Estimates, from a fitted model

For each compound: ML-estimated linear thermal expansion coefficient [10⁻⁶/K]; ML-estimated Debye temperature [K]; ML-estimated hardness [gigapascals]; ML-estimated melting point [K]
K$_4$IrO$_4$: 24.4 250 2.64 1056
LaCr$_{0.88}$Mg$_{0.12}$O$_3$: 8.8 525 12.1 2610
Sr(HO)$_2$: 14.1 337 2.54 1016
cubic Ni$_2$Ge [Fm-3m]: 14.9 331 3.63 1314
Al$_2$H$_8$Mn: 14.8 486 2.97 704
Ca$_{11}$Sn$_3$Ge$_2$N$_6$: 16.2 358 3.33 1457
Ba$_6$Mg$_3$Ni$_4$O$_{13}$: 12.9 344 6.1 1866
V$_{0.0097}$Mo$_{0.9903}$: 5.3 455 2.28 2839
CsEu$_{0.98}$Y$_{0.02}$F$_3$: 21.8 225 2.17 1257
Sr$_2$SmSbO$_6$: 8.4 446 7.0 2396
Sr$_2$DyNbO$_6$: 8.5 444 7.4 2679
Zn$_{0.4}$Hg$_{0.6}$Te: 6.1 161 0.65 1065
Ru$_5$Sn$_3$: 10.6 281 5.3 1691
Ta$_{0.9}$Hf$_{0.1}$C$_{0.98}$: 7.0 588 21.6 3857
SbS$_2$: 15.8 218 1.21 813
Cd$_2$Cl$_6$Fe: 20.9 195 0.88 802
Bi$_3$CrO$_6$: 11.6 274 4.39 1417
Ir$_{0.8645}$Rh$_{0.0455}$Se$_2$: 9.3 245 4.64 1485
monoclinic Ca$_4$InB$_3$O$_{10}$ [Cm]: 8.2 501 6.2 1738
Hf$_2$TeC: 8.8 332 6.0 2791
Nb$_4$ZrC$_5$: 7.5 769 24.1 3586
Mg$_5$NiRh: 17.4 358 3.94 999
Pt$_{0.1}$Y$_{0.9}$Ni$_3$C$_{0.444}$: 11.2 356 6.4 1611
Fe2O0.4875S0.1625C0.27: 14.2 398 7.0 1331
Zn2PdI8: 24.5 114 0.97 539
TlI3: 41.5 92.1 0.411 487
Mo$_4$O$_{19}$Sr$_7$: 12.9 350 4.25 1684
NdO4: 18.9 348 3.66 1265
cubic TiC$_{0.34}$N$_{0.66}$ [Fm-3m]: 8.7 935 26.4 3194
Yb$_{0.7}$Sm$_{0.3}$VO$_4$: 4.6 415 7.6 2030
Al$_4$GeC$_4$: 7.4 722 9.7 1840
SrLi2GeSe4: 18.2 237 2.22 1217